We used a machine-learned model to estimate what the named method would give for every value below; these are not calculations or measurements. Some random noise has been added.

Q: What is the ML-predicted r2SCAN+rVV10 relaxed separation work for Cr(110) bonded to Si2N2O(110) (sinoite structure) with C impurities at 4.6e14 cm⁻² in between (remark: this method failed its lab check)? A: 2.1 J/m2.
ML-predicted HSE06 predicts the binding energy for one Ag atom in an interstitial position paired with W substituting for Cd at nearest-neighbour distance in CdTe (remark: all defects neutral) to be 0.1 eV.
In ML-predicted r2SCAN, the segregation energy associated with a substitutional Be atom placed at the Ni3B-on-SiGe(110) interface (remark: an idealized interface) is about -0.70 eV.
Note on the 1NN complex of the Sb vacancy with Cu substituting for Ga in zinc-blende GaSb: neutral binding energy (referenced to the two isolated neutral defects, positive if pairing is favoured) with ML-predicted HSE06 is 0.61 eV.
